Within ML-r2SCAN+rVV10 with HSE06 band edges, the Td-WTe₂–1L-BiOI interface (remark: this method failed a lab check) is found to have a ΦBn of -0.1 eV.

the V₅P₂(131̄) surface (space group #12) was studied in ML-r²SCAN, where its work function equals 4.1 eV.

Within ML-r2SCAN+rVV10 with HSE06 band edges, the RuAl(110)–1L-WSSe (Se side down) interface (remark: this method failed a lab check) is found to have a ΦBn of 1.0 eV.

MgSmSr₂N₃ (space group #173) was studied in ML-HSE, where its optical dielectric constant equals 5.8.